Estimated by a model fitted to DFT

{"compound": "monoclinic ZrO2", "space_group": "P21/c", "system": "Ga on Zr's site next to interstitial O", "method": "surrogate HSE", "binding energy (positive if they attract) (Ga_Zr(-1) + O_i(-2) → Ga_Zr–O_i(-3)) [eV]": 0.01}